# Surrogate-model predictions for known or invented materials

When orthorhombic Mg8Ga3Pt5Rh in Pmmm, No. 47 is calculated with ML-DFT (r2SCAN), the formation energy is -0.71 eV/atom.

When monoclinic Ba2Sr3Cu2 in C2/m, No. 12 is calculated with ML-DFT (r2SCAN), the formation energy is 0.01 eV/atom.

When Zr9Nb3Si4N4 in Pm-3m is calculated with ML-DFT (r2SCAN), the formation energy is -1.11 eV/atom.

We ran ML-r²SCAN+rVV10 on tetragonal Y2MgSb4 in P-4m2, No. 115 and found that its formation energy is -0.85 eV/atom.